Machine-learning estimates, not calculations

monoclinic HfO$_{2}$ (space group P2$_{1}$/c, no. 14), K incorporated on the Hf sublattice paired with K at an interstitial site (K$_\text{Hf}$–K$_\text{i}$)
functional: ML-HSE
remark: shallow levels aren't counted
ε(1+/0) − E$_{v}$: 0.81 eV

GaSb, Be incorporated on the Ga sublattice paired with Li at an interstitial site (Be$_\text{Ga}$–Li$_\text{i}$)
functional: ML-HSE
binding energy of the complex (neutral pair from neutral constituents, positive = bound): 1.01 eV

3C-SiC (space group F-43m), Al on Si's site next to Be on Si's site
functional: estimated HSE
binding energy of the complex (Al$_\text{Si}^{1-}$ + Be$_\text{Si}^{0}$ → (Al$_\text{Si}$-Be$_\text{Si}$)$^{1-}$, positive = bound): 0.09 eV

alpha-quartz GeO$_{2}$, Ge vacancy defect paired with Ni at an interstitial site (Vac$_\text{Ge}$–Ni$_\text{i}$)
functional: surrogate HSE
remark: shallow levels aren't counted
ε(1+/0) − E$_{v}$: 2.06 eV

monoclinic HfZrO$_{4}$ (space group Pc, no. 7), Na incorporated on the Hf sublattice paired with Ta incorporated on the Hf sublattice (Na$_\text{Hf}$–Ta$_\text{Hf}$), alloy in an ordered configuration
functional: ML-estimated HSE
remark: shallow levels aren't counted
ε(2-/3-) − E$_{v}$: 5.16 eV

sapphire (Al$_{2}$O$_{3}$), La incorporated on the Al sublattice paired with Sc incorporated on the Al sublattice (La$_\text{Al}$–Sc$_\text{Al}$)
functional: ML-estimated HSE
remark: shallow levels aren't counted
ε(0/2-) − E$_{v}$: 7.73 eV

α-quartz SiO$_{2}$ (space group P3$_{2}$21, no. 154), Be incorporated on the Si sublattice paired with K at an interstitial site (Be$_\text{Si}$–K$_\text{i}$)
functional: ML-predicted HSE
binding energy of the complex (Be$_\text{Si}^{1-}$ + K$_\text{i}^{1+}$ → (Be$_\text{Si}$-K$_\text{i}$)$^{0}$, positive = bound): 1.9 eV

YF3 (space group Pnma), Cu migration by the interstitial mechanism, orthorhombic, charge +2
functional: estimated HSE
migration barrier: 1.58 eV

monoclinic ZrO2 (space group P21/c), Cd on Zr's site next to interstitial Be
functional: ML-HSE
binding energy of the complex (Cd$_\text{Zr}^{2-}$ + Be$_\text{i}^{2+}$ → (Cd$_\text{Zr}$-Be$_\text{i}$)$^{0}$, positive = bound): 1.54 eV

2H-WSe2 (space group P63/mmc), Ga on W's site next to Mo on W's site
functional: ML-predicted HSE
binding energy of the complex (neutral pair from neutral constituents, positive = bound): -0.03 eV

AlN, Sc incorporated on the Al sublattice paired with O at an interstitial site (Sc$_\text{Al}$–O$_\text{i}$)
functional: ML-estimated HSE
binding energy of the complex (Sc$_\text{Al}^{0}$ + O$_\text{i}^{1+}$ → (Sc$_\text{Al}$-O$_\text{i}$)$^{1+}$, positive = bound): 0.45 eV

rhombohedral perovskite LaAlO$_{3}$, Fe incorporated on the Al sublattice paired with C at an interstitial site (Fe$_\text{Al}$–C$_\text{i}$)
functional: ML-estimated HSE
remark: shallow levels aren't counted
ε(0/1-) − E$_{v}$: 3.4 eV

GaN, Mn incorporated on the Ga sublattice paired with Te incorporated on the N sublattice (Mn$_\text{Ga}$–Te$_\text{N}$)
functional: surrogate HSE
binding energy of the complex (Mn$_\text{Ga}^{1-}$ + Te$_\text{N}^{1+}$ → (Mn$_\text{Ga}$-Te$_\text{N}$)$^{0}$, positive = bound): 1.02 eV

bixbyite In2O3 (space group Ia-3), Mg on In's site next to P on In's site
functional: ML-predicted HSE
binding energy of the complex (neutral pair from neutral constituents, positive = bound): 2.73 eV

sinoite (Si$_{2}$N$_{2}$O), B incorporated on the Si sublattice paired with Cl at an interstitial site (B$_\text{Si}$–Cl$_\text{i}$)
functional: surrogate HSE
binding energy of the complex (B$_\text{Si}^{0}$ + Cl$_\text{i}^{1+}$ → (B$_\text{Si}$-Cl$_\text{i}$)$^{1+}$, positive = bound): 1.53 eV

cubic Y2O3 (space group Ia-3), Si on Y's site next to Te on O's site
functional: ML-estimated HSE
binding energy of the complex (neutral pair from neutral constituents, positive = bound): 1.67 eV

wurtzite ZnO (space group P63mc), As on O's site next to Ni on Zn's site
functional: ML-HSE
binding energy of the complex (neutral pair from neutral constituents, positive = bound): 0.76 eV

tetragonal SrTiO$_{3}$ (space group I4/mcm, no. 140), Sn incorporated on the Sr sublattice paired with Ta incorporated on the Ti sublattice (Sn$_\text{Sr}$–Ta$_\text{Ti}$)
functional: surrogate HSE
remark: shallow levels aren't counted
ε(3+/1+) − E$_{v}$: 2.6 eV

InP, K at an interstitial site paired with a P interstitial (K$_\text{i}$–P$_\text{i}$)
functional: ML-estimated HSE
binding energy of the complex (K$_\text{i}^{1+}$ + P$_\text{i}^{0}$ → (K$_\text{i}$-P$_\text{i}$)$^{1+}$, positive = bound): 0.27 eV

ZnSe, P diffusing interstitially, charge state +3
functional: surrogate r²SCAN
migration barrier: 1.07 eV

MgO, Ga incorporated on the Mg sublattice paired with Be at an interstitial site (Ga$_\text{Mg}$–Be$_\text{i}$)
functional: ML-estimated HSE
binding energy of the complex (Ga$_\text{Mg}^{1-}$ + Be$_\text{i}^{0}$ → (Ga$_\text{Mg}$-Be$_\text{i}$)$^{1-}$, positive = bound): 0.94 eV

hexagonal BN (space group P6$_{3}$/mmc, no. 194), Ge diffusing interstitially, hexagonal, charge state -2
functional: ML-predicted r²SCAN
migration barrier: 0.54 eV

GaAs, B incorporated on the Ga sublattice paired with Hf incorporated on the Ga sublattice (B$_\text{Ga}$–Hf$_\text{Ga}$)
functional: ML-predicted HSE
binding energy of the complex (Fermi energy at mid-gap, positive = bound): 0.03 eV

hexagonal La$_{2}$O$_{3}$ (space group P-3m1, no. 164), S incorporated on the O sublattice paired with S incorporated on the O sublattice (S$_\text{O}$–S$_\text{O}$)
functional: ML-estimated HSE
remark: shallow levels aren't counted
ε(4+/2+) − E$_{v}$: 1.86 eV

ZnTe (space group F-43m), Cl on Te's site next to interstitial Cu
functional: ML-predicted HSE
binding energy of the complex (Cl$_\text{Te}^{1-}$ + Cu$_\text{i}^{1+}$ → (Cl$_\text{Te}$-Cu$_\text{i}$)$^{0}$, positive = bound): 0.91 eV

diamond-cubic Ge (space group Fd-3m), Be on Ge's site next to interstitial O
functional: surrogate HSE
binding energy of the complex (Fermi energy at the conduction band edge, positive = bound): 0.45 eV

anatase (TiO$_{2}$), Ca incorporated on the Ti sublattice paired with Y incorporated on the Ti sublattice (Ca$_\text{Ti}$–Y$_\text{Ti}$)
functional: estimated HSE
remark: shallow levels aren't counted
E$_{c}$ − ε(0/1-): 2.59 eV

CuAu-I ordered InGaAs2 (space group P-4m2), S on As's site next to Zr on Ga's site, an ordered alloy
functional: ML-HSE
binding energy of the complex (S$_\text{As}^{1+}$ + Zr$_\text{Ga}^{1+}$ + 2 e⁻ → (S$_\text{As}$-Zr$_\text{Ga}$)$^{0}$, positive = bound): 0.02 eV

GaP (space group F-43m), Pt migration by the interstitial mechanism, zinc-blende, charge +1
functional: estimated r²SCAN
migration barrier: 0.61 eV

C-type Sc$_{2}$O$_{3}$, Nb incorporated on the Sc sublattice paired with Be at an interstitial site (Nb$_\text{Sc}$–Be$_\text{i}$)
functional: surrogate HSE
binding energy of the complex (Nb$_\text{Sc}^{0}$ + Be$_\text{i}^{0}$ → (Nb$_\text{Sc}$-Be$_\text{i}$)$^{0}$, positive = bound): 0.78 eV

BeO (space group P63mc), Cl migration by the vacancy mechanism, wurtzite, on O's site, paired with a vacancy of O, charge +3
functional: surrogate r²SCAN
migration barrier: 2.67 eV

monoclinic InGaZnO$_{4}$ (space group P2/m, no. 10), P incorporated on the O sublattice paired with Mn at an interstitial site (P$_\text{O}$–Mn$_\text{i}$), alloy in an ordered configuration
functional: ML-HSE
binding energy of the complex (P$_\text{O}^{3+}$ + Mn$_\text{i}^{3+}$ → (P$_\text{O}$-Mn$_\text{i}$)$^{6+}$, positive = bound): -1.32 eV